Estimates, from a fitted model

# ML-estimated formation enthalpy [eV/atom]; ML-estimated rigidity [gigapascals]; ML-estimated Young's modulus [GPa]; ML-estimated highest phonon frequency [cm-1]; ML-estimated thermal conductivity [W/m·K]
Na2CoGe2Se6 is -0.64, 11.2, 29.9, 319, 1.02
LaAl0.85Ni4.15 is -0.45, 55, 149, 323, 24.1
SiPb3 is 0.18, 13.4, 34.6, 273, 8.9
K5SnF9 is -3.00, 15.6, 38.8, 480, 1.87
Ba<sub>2</sub>YH<sub>7</sub> is -0.64, 25.4, 63, 1284, 3.10
TiTl (Fm-3m) is -0.04, 45.8, 118, 196, 17.8
Eu<sub>2.75</sub>Dy<sub>0.25</sub>Fe<sub>5</sub>O<sub>12</sub> is -2.43, 64, 166, 723, 4.03
YbGaO<sub>3</sub> (Pnma) is -3.02, 89, 237, 685, 5.1
Cu12Pt7 is -0.12, 65, 177, 242, 139
Cs<sub>3</sub>In<sub>3</sub>Bi<sub>2</sub>Se<sub>9</sub> is -0.83, 11.1, 28.6, 226, 0.402
KFeIClF<sub>11</sub> is -1.84, 9.0, 22.7, 755, 0.93
Li<sub>3</sub>Ru<sub>2</sub>Br<sub>9</sub> is -0.99, 8.4, 22.1, 337, 1.12
Os<sub>3</sub>C is 0.08, 191, 469, 451, 26.6
Nb<sub>17</sub>Ge<sub>31</sub> is -0.38, 119, 288, 269, 15.1
FeSbCl<sub>5</sub> is -1.00, 8.4, 21.5, 344, 0.76
TbFeSb2 is -0.63, 38.1, 100, 213, 7.9